Within ML-r2SCAN+rVV10, monoclinic Ta2NbSi3Ru3 [#6] is found to have a shear modulus of elasticity of 114 GPa. Within ML-r2SCAN+rVV10 on a learned potential's paths, S_i migration in tetragonal MgZnS2 [#115] (path: the easiest) is found to have a migration barrier of 0.53 eV. tetragonal Ba5Y8Fe4O21 [#87] was studied in ML-r2SCAN+U, where its ΔEf equals -3.19 eV/atom. Within ML-DFT-r2SCAN, hexagonal Ru9Ni6TaAu8 [#189] is found to have a bulk modulus B0 of 210 GPa. triclinic Li3MgNbO5 [#2] was studied in ML-r2SCANh, where its ε∞ equals 3.57. Within ML-DFT-r2SCAN, Mg3Co [P42/mnm] is found to have a shear modulus of elasticity of 30.3 GPa. Within ML-r2SCAN+rVV10, monolayer WSSe (S side down) contacted by HfTe2 is found to have a Wad (unrelaxed) of 0.26 J m⁻². Within ML-r2SCAN+rVV10, orthorhombic Ra7In7SnSb2As7 [#44] is found to have a Drude plasma frequency of 1.35 eV. fcc Ga (111) with an Y3Ge4 (001) overlayer, lattice match 2 was studied in ML-r2SCAN+rVV10 (remark: this method failed a lab check), where its interfacial work of separation equals 1.62 J m⁻². triclinic C6H14BrGdS10O7 [#2] was studied in ML-r2SCAN+rVV10, where its hole effective mass equals 9.6 m_e. Within ML-r2SCAN+rVV10, orthorhombic Rb2ZrBi2 [#72] is found to have an electron effective mass m* of 1.76 m_e. Within ML-r2SCAN, quasi-harmonic to first order, cubic Y4C3 [#220] is found to have an αV/3 at room temperature (r2SCAN) of 9.9 10⁻⁶/K. CuAlS2 [Pmn21] was studied in ML-DFT-r2SCAN (remark: without LO-TO splitting), where its ω_max(Γ) equals 502 cm^-1. Within ML-DFT-r2SCAN, the crystalline Nb3YN4–Al2O3 interface (remark: a learned potential made the glass) is found to have a W_sep (unrelaxed) of 1.56 J m⁻². Within ML-DFT-r2SCAN, rhombohedral TiTa(PO4)3 [#148] is found to have a shear modulus of elasticity of 46.8 GPa. A (131) slab of orthorhombic CuAg5 [#65] was studied in ML-RPBE, where its RPBE ΔE_ads(*C) equals 4.15 eV.